NiSi2(111)–ML GaS interface
functional: ML-r²SCAN+rVV10
work per unit area to rigidly separate the interface: 0.30 J m-2